# Output of a DFT surrogate for real and hypothetical materials

Within an ML model of a dielectric-dependent hybrid + spin-orbit coupling, La0.5Bi0.5Al0.5Sc0.5O3/NaSbO3 on PrScO3(001) (remark: this method failed a lab check) is found to have a valence band discontinuity ΔEv (positive if higher in La0.5Bi0.5Al0.5Sc0.5O3) of 1.1 eV.

a NaLi2ScBr6(111) slab (C2) was studied in ML-r²SCAN, where its ionisation energy equals 7.1 eV.

BaPdZrTe3 (P21/m) was studied in ML-r²SCAN, where its bulk modulus B0 equals 40 GPa.

CaBaPdGa (Cmc21) was studied in ML-r²SCAN, where its formation energy per atom equals -0.6 eV atom⁻¹.

Within ML-r2SCAN+rVV10, the Bi (0001)/1L-ZrSe2 contact is found to have an unrelaxed W_sep of 0.3 J m⁻².

crystalline GaN in contact with HfO2 was studied in ML-r²SCAN (remark: a learned potential made the glass; this method failed a lab check), where its EWF equals 4.1 eV.

Within ML-r2SCAN+rVV10, a neutral vacant S site in GeLa4S7 (P-3m1) (S-rich) is found to have a defect formation enthalpy ΔHf of 3.4 eV.

Li6Pd5As (C2/m) was studied in ML-r²SCAN, where its ρ(300 K) equals 13 μΩ·cm.

SmRhGa (Pnma) was studied in ML-r²SCAN (remark: 4f levels left out), where its estimated Eg equals 0.0 eV.

a Mg3MnSe4(010) slab (Pmn21) (from the bulk band edges) was studied in ML-r2SCAN+rVV10, where its ionisation energy equals 6.4 eV.

Within ML-r²SCAN, AgMg on amorphous ZrO2 (remark: a learned potential made the glass; this method failed a lab check) is found to have an EWF of 3.6 eV.

K2Cu4O3 (I-4m2) was studied in ML-HSEsol, where its estimated Eg equals 2.7 eV.